Estimates for ideal, clean interfaces

Compound & Method & Remark & Work of separation W$_{sep}$ [J m⁻²] \\
\hline
film of Ru (0001) on Fe (110) & estimated r2SCAN+rVV10 & - & 5.51 \\
La(001) on TaN(10−10) (tungsten carbide structure) & estimated r2SCAN+rVV10 & this method has passed no lab check, and failed one on pairs that react & 2.6 \\
film of Li$_{2}$O (111) on SiC (111)B (F$\bar{4}$3m) & estimated r2SCAN+rVV10 & - & 2.2 \\
Mg (0001)/VN (110) (rock salt type) stack & estimated r2SCAN+rVV10 & this method has passed no lab check, and failed one on pairs that react & 2.43 \\
film of HfTe$_{3}$ (001) on HgCdO$_{2}$ (11$\bar{1}$) & estimated r2SCAN+rVV10 & this method failed a lab check: work of separation & 0.47 \\
Mo(110) on Si-ended Mo5Si3(110) (W5Si3 structure) & estimated r2SCAN+rVV10 & this method has passed no lab check, and failed one on pairs that react & 4.17 \\
Pnma NdScO3(001) on F-43m ZnSe(110) & estimated r2SCAN+rVV10 & - & 1.19 \\
film of MgPd (110) on RbO (011) & estimated r2SCAN+rVV10 & this method failed a lab check: work of separation & 0.49 \\